Machine-learning estimates, not calculations

## MgCu$_2$(110)/ScAlN$_2$(110) [wurtzite (10-10)] junction
ML-r2SCAN+rVV10 results
remark: this method failed a lab check: work of separation
work of separation W$_{sep}$: 2 J/m^2

## ZnIn$_2$Te$_4$(100)/Ba$_2$PdF$_6$(100) junction
ML-r2SCAN+rVV10 results
work of separation W$_{sep}$: 0.3 J/m^2

## WSi$_2$(001)/GeAsSe(001) junction
ML-r2SCAN+rVV10 results
remark: this method failed a lab check: work of separation
work of separation W$_{sep}$: 0.7 J/m^2

## YH$_2$(111)/CuSe$_2$(010) junction
ML-r2SCAN+rVV10 results
work of separation W$_{sep}$: 2.5 J/m^2

## FePt(001)/tetragonal HfO$_2$(101) junction
ML-r2SCAN+rVV10 results
remark: this method failed a lab check: work of separation
work of separation W$_{sep}$: 1.8 J/m^2

## Pm-3m CoGa(110) on P-4m2 HgCdTe2(100) [zincblende (110)]
ML-r2SCAN+rVV10 results
remark: this method failed a lab check: work of separation
work of separation W$_{sep}$: 1.2 J/m^2

## Cmcm TiSi2(010) on Cmme Pb2OClF(010)
ML-r2SCAN+rVV10 results
remark: this method failed a lab check: work of separation
work of separation W$_{sep}$: 0.6 J/m^2

## Nb$_3$Au(100)/Ti$_2$AlC(0001) junction
ML-r2SCAN+rVV10 results
work of separation W$_{sep}$: 4.5 J/m^2

## Na(110) on top of LiGaO$_2$(010)
ML-r2SCAN+rVV10 results
remark: this method failed a lab check: a work of adhesion's change between two substrates
work of separation W$_{sep}$: 0.9 J/m^2

## CrB$_4$(100)/FePt(001) junction
ML-r2SCAN+rVV10 results
work of separation W$_{sep}$: 6.7 J/m^2

## CaTi$_2$O$_4$(001)/ScSb(100) junction
ML-r2SCAN+rVV10 results
work of separation W$_{sep}$: 1.2 J/m^2

## Pm-3m MgAg(111) on P4/nmm Ta2Se(001)
ML-r2SCAN+rVV10 results
work of separation W$_{sep}$: 0.8 J/m^2